Machine-learning estimates, not calculations

{"compound": "SiC", "system": "interstitial Ni atoms carrying total charge +2, 3C", "method": "ML-estimated r2SCAN", "migration energy [eV]": 2.84}
{"compound": "zinc-blende GaAs", "system": "Ti on the Ga sublattice with one F atom in place of a host As atom as its nearest neighbour", "method": "ML-HSE06", "binding energy of the complex formed via F_As(-2) + Ti_Ga(0) → F_As–Ti_Ga(-2) [eV]": 0.93}
{"compound": "molybdenite (MoS2)", "space_group": "P63/mmc", "system": "H_i defect paired with Sr occupying one Mo site at nearest-neighbour distance", "method": "estimated HSE06", "remark": "shallow levels aren't counted", "transition level above valence band (0/-1) [eV]": 0.3}
{"compound": "theta-Al2O3", "space_group": "C2/m", "system": "magnesium replacing an aluminum atom paired with interstitial chlorine", "method": "estimated HSE06", "remark": "shallow levels aren't counted", "ε(+2/+1) − E_V [eV]": 0.15}